{"formula": "Ta3Pa9Li4K8O36", "sg": "P4/mmm, #123", "xc": "ML-r2SCAN", "largest frequency gap in the phonon band structure [1/cm]": 30}
{"formula": "SnCs2TeO6", "sg": "P21/c, #14", "xc": "ML-r2SCAN", "largest frequency gap in the phonon band structure [1/cm]": 49}
{"formula": "SnNi2In", "sg": "Fm-3m, #225", "xc": "ML-r2SCAN", "largest frequency gap in the phonon band structure [1/cm]": 4}
{"formula": "Ba2Fe7SiNi2W21", "sg": "Fm-3m", "xc": "ML-r2SCAN", "largest frequency gap in the phonon band structure [1/cm]": 40}
{"formula": "PH19C9BrNO7", "sg": "P1, #1", "xc": "ML-r2SCAN+rVV10", "largest frequency gap in the phonon band structure [1/cm]": 1264}
{"formula": "MgCuScO3", "sg": "P21/m, #11", "xc": "ML-r2SCAN", "largest frequency gap in the phonon band structure [1/cm]": 0}
{"formula": "V4Cr2S9", "sg": "C2/c, #15", "xc": "ML-r2SCAN", "largest frequency gap in the phonon band structure [1/cm]": 2}
{"formula": "Ni2Zn6MnTi2O13", "sg": "P-1, #2", "xc": "ML-r2SCAN+U", "largest frequency gap in the phonon band structure [1/cm]": 3}
{"formula": "ZrLuAgS4", "sg": "P2/m, #10", "xc": "ML-r2SCAN", "largest frequency gap in the phonon band structure [1/cm]": 1}
{"formula": "Ga2Mg2Tm4O13", "sg": "C2/m, #12", "xc": "ML-r2SCAN", "largest frequency gap in the phonon band structure [1/cm]": 93}
{"formula": "Si5P3", "sg": "I4/m, #87", "xc": "ML-r2SCAN", "largest frequency gap in the phonon band structure [1/cm]": 12}
{"formula": "Ga4MnCdS8", "sg": "P-4, #81", "xc": "ML-r2SCAN", "largest frequency gap in the phonon band structure [1/cm]": 28}
{"formula": "LiTlSiS4", "sg": "Pnma, #62", "xc": "ML-r2SCAN+rVV10", "largest frequency gap in the phonon band structure [1/cm]": 76}
{"formula": "AgS2", "sg": "P41212", "xc": "ML-r2SCAN", "largest frequency gap in the phonon band structure [1/cm]": 174}
{"formula": "CrBaSr2O6", "sg": "P21/c, #14", "xc": "ML-r2SCAN", "largest frequency gap in the phonon band structure [1/cm]": 77}
{"formula": "Mg2KBr5", "sg": "I4/mcm, #140", "xc": "ML-r2SCAN+rVV10", "largest frequency gap in the phonon band structure [1/cm]": 36}
{"formula": "Al2Ag2Te3S", "sg": "C2, #5", "xc": "ML-r2SCAN+rVV10", "largest frequency gap in the phonon band structure [1/cm]": 86}
{"formula": "Sc2Lu2Li2TeS6", "sg": "P21212, #18", "xc": "ML-r2SCAN", "largest frequency gap in the phonon band structure [1/cm]": 0}
{"formula": "Pt3Ag2ScY2Ba4", "sg": "R-3m, #166", "xc": "ML-r2SCAN", "largest frequency gap in the phonon band structure [1/cm]": 15}
{"formula": "PdCs2F6", "sg": "Fm-3m, #225", "xc": "ML-r2SCAN", "largest frequency gap in the phonon band structure [1/cm]": 246}
{"formula": "Ga6Al2BrO8F7", "sg": "R-3m, #166", "xc": "ML-r2SCAN", "largest frequency gap in the phonon band structure [1/cm]": 26}
{"formula": "Rb3K3CuF8", "sg": "R-3m", "xc": "ML-r2SCAN", "largest frequency gap in the phonon band structure [1/cm]": 18}
{"formula": "LiLaS2", "sg": "R-3m", "xc": "ML-r2SCAN", "largest frequency gap in the phonon band structure [1/cm]": 2}
{"formula": "TiHf2Sr3O9", "sg": "P-3m1, #164", "xc": "ML-r2SCAN", "largest frequency gap in the phonon band structure [1/cm]": 141}
{"formula": "MnNiS2O8", "sg": "P-1, #2", "xc": "ML-r2SCAN+U", "largest frequency gap in the phonon band structure [1/cm]": 286}
{"formula": "Ga9Al7BaAs16", "sg": "I-42d, #122", "xc": "ML-r2SCAN+rVV10", "largest frequency gap in the phonon band structure [1/cm]": 46}
{"formula": "MgCaSrN2", "sg": "P21, #4", "xc": "ML-r2SCAN+rVV10", "largest frequency gap in the phonon band structure [1/cm]": 0}
{"formula": "GaSr3S4F", "sg": "Pnma, #62", "xc": "ML-r2SCAN+rVV10", "largest frequency gap in the phonon band structure [1/cm]": 55}
{"formula": "Mg2Ce", "sg": "P63/mmc, #194", "xc": "ML-r2SCAN", "largest frequency gap in the phonon band structure [1/cm]": 13}
{"formula": "CuMnY", "sg": "Pnma, #62", "xc": "ML-r2SCAN", "largest frequency gap in the phonon band structure [1/cm]": 0}
{"formula": "AgZnMn4S8", "sg": "P-1", "xc": "ML-r2SCAN", "largest frequency gap in the phonon band structure [1/cm]": 6}
{"formula": "Cd2TlBa3I3O4", "sg": "P-3, #147", "xc": "ML-r2SCAN+rVV10", "largest frequency gap in the phonon band structure [1/cm]": 79}